{"compound": "non-crystalline S61As21Si18", "method": "ML-r²SCAN+D3", "remark": "a learned potential made the glass", "formation energy [eV/atom]": -0.37}
{"compound": "non-crystalline Ge36Se34Te20Si10", "method": "ML-r²SCAN+D3", "remark": "a learned potential made the glass", "formation energy [eV/atom]": -0.09}
{"compound": "non-crystalline Si0.82Sr0.18O1.51N0.21", "method": "ML-r2SCAN", "remark": "a learned potential made the glass", "formation energy [eV/atom]": -2.73}
{"compound": "non-crystalline S87Si10Ge3", "method": "ML-r²SCAN+D3", "remark": "a learned potential made the glass", "formation energy [eV/atom]": -0.17}
{"compound": "non-crystalline S59Se32Ge9", "method": "ML-r²SCAN+D3", "remark": "a learned potential made the glass", "formation energy [eV/atom]": 0.00}
{"compound": "amorphous Sb90Y10 oxide", "method": "ML-r2SCAN", "remark": "a learned potential made the glass", "formation energy [eV/atom]": -1.92}
{"compound": "amorphous Ge24Si7Se44Te25", "method": "ML-r²SCAN+D3", "remark": "a learned potential made the glass", "formation energy [eV/atom]": -0.13}
{"compound": "non-crystalline Se59Ge22Si19", "method": "ML-r²SCAN+D3", "remark": "a learned potential made the glass", "formation energy [eV/atom]": -0.26}
{"compound": "amorphous Si65Ga30Ti5 oxide", "method": "ML-r2SCAN", "remark": "a learned potential made the glass", "formation energy [eV/atom]": -2.77}
{"compound": "amorphous Si55Y25Al20 oxynitride with 15% N", "method": "ML-r2SCAN", "remark": "a learned potential made the glass", "formation energy [eV/atom]": -2.87}
{"compound": "non-crystalline Ge48S30Se22", "method": "ML-r²SCAN+D3", "remark": "a learned potential made the glass", "formation energy [eV/atom]": -0.16}
{"compound": "non-crystalline Te79As15Al6", "method": "ML-r²SCAN+D3", "remark": "a learned potential made the glass", "formation energy [eV/atom]": 0.06}
{"compound": "amorphous Ge32Si22Sb3Se35S8", "method": "ML-r²SCAN+D3", "remark": "a learned potential made the glass", "formation energy [eV/atom]": -0.12}
{"compound": "non-crystalline Si0.68Y0.16Al0.16O1.32N0.35", "method": "ML-r2SCAN", "remark": "a learned potential made the glass", "formation energy [eV/atom]": -2.64}
{"compound": "amorphous Si15.4Y15.4Al9.7O41N18.4", "method": "ML-r2SCAN", "remark": "a learned potential made the glass", "formation energy [eV/atom]": -2.69}
{"compound": "non-crystalline TeO1.83N0.12", "method": "ML-r2SCAN", "remark": "a learned potential made the glass", "formation energy [eV/atom]": -1.38}